Surrogate-model predictions

Crystal & Space group & System & Method & Migration barrier [eV] \\
\hline
SiC & No. 186 & interstitial Ti diffusion, 4H, neutral charge state & ML-estimated r2SCAN meta-GGA & 2.47 \\
Si & No. 227 & diffusion of Si-site Fe via Si vacancies, diamond-cubic, 1+ charge state & estimated r2SCAN meta-GGA & 1.41 \\
Sc$_2$O$_3$ & No. 206 & diffusion of O-site F via O vacancies, bixbyite, 1+ charge state & estimated r2SCAN meta-GGA & 2.29 \\
SnO & No. 129 & diffusion of O-site S via O vacancies, tetragonal, 2+ charge state & estimated r2SCAN meta-GGA & 1.48 \\